Machine-learned estimates follow: all values approximate what the named method would give, and none is a calculation or measurement. Some random noise has been added.

When the Zr_i defect bound to the vacancy-dopant cluster Se4V in germanium is treated with surrogate HSE06 hybrid DFT, the attachment energy (one extra neutral interstitial joining a neutral cluster, positive if bound) is about 2.3 eV.
System: the complex formed by interstitial Cl and interstitial S in Si; functional: surrogate HSE06 hybrid DFT; binding energy for neutral defects (isolated defects minus complex): 0.3 eV.
For a single Cl interstitial held at the ZnV cluster in silicon, surrogate HSE06 hybrid DFT gives the interstitial binding energy (relative to the existing neutral cluster and a distant neutral interstitial, positive if bound) as about 4.04 eV.
For a system consisting of a pair made of substitutional Cd on the Ge site and substitutional Se on the Ge site (Cd_{Ge}–Se_{Ge}) in zincblende Si0.5Ge0.5 (ordered alloy phase), the surrogate HSE06 hybrid DFT binding energy (positive if they attract) (between neutral defects) is 1.7 eV.
For one F atom in an interstitial position held at a monovacancy with two S substituted in its first shell in diamond-cubic Ge (Fd-3m), we find the surrogate HSE06 hybrid DFT neutral-interstitial binding energy to be about 2.0 eV.
For the Li-W pair (Liᵢ–W(Si)) in Si, the surrogate HSE06 hybrid DFT binding energy of the complex for neutral defects (energy released on pairing) is 1.9 eV.
Entry for the Fe interstitial held at the vacancy-dopant cluster Sb4V in diamond cubic Si (Fd-3m): surrogate HSE06 hybrid DFT capture energy (drop in energy on adding one neutral interstitial to the neutral cluster) = 1.4 eV.
This section concerns a vacancy with three Bi and one N on neighbouring lattice sites in Si, whose total association energy (energy released when the vacancy and all dopants come together, all species neutral) in surrogate HSE06 hybrid DFT is about 7.7 eV.
For reference, the surrogate HSE06 hybrid DFT interstitial trapping energy for a cluster of four Sb substituted next to a vacancy in α-Ge after capturing one Hf atom in an interstitial position (remark: all defects neutral) is 1.2 eV.
Modelling a pair made of As at the Si position and Se at the Si position in zinc blende SiGe (ordered alloy) with surrogate HSE06 hybrid DFT, one finds that the complex binding energy (neutral pair from neutral constituents, positive if bound) is 0.3 eV.
The surrogate HSE06 hybrid DFT data give the E_bind for neutral defects (> 0 is attractive) for a defect pair of a copper substitutional on silicon and a zinc substitutional on germanium in zinc-blende SiGe (atomically ordered alloy) as 1.0 eV.
With surrogate HSE06 hybrid DFT, the trapping energy (energy released when the neutral cluster binds one more neutral interstitial) for an extra Zr atom between lattice sites bound to a vacancy whose nearest neighbours include one P in diamond-cubic Ge (Fd-3m) is 3.2 eV.
What does surrogate HSE06 hybrid DFT give for the binding energy (positive if they attract) (between neutral defects) of a W–Nb defect pair (W_Si–Nb_Ge) in zincblende Si₀.₅Ge₀.₅ (ordered alloy structure)? 1.94 eV.
In surrogate HSE06 hybrid DFT, the pair binding energy (isolated defects minus complex) for neutral defects associated with the In–Zr complex (In_Ge–Zr_i) in diamond-cubic germanium is about 1.9 eV.
We consider O on Ge's site next to interstitial Nb in diamond-cubic Ge (Fd-3m), for which the surrogate HSE06 hybrid DFT complex binding energy (neutral pair from neutral constituents, energy released on pairing) is 2.67 eV.
Evaluating the binding energy Eb (positive means attraction) for neutral pair from neutral constituents for the tantalum–bromine complex (TaGe–BrSi) in zincblende Si0.5Ge0.5 (an ordered alloy) with surrogate HSE06 hybrid DFT gives 1.5 eV.
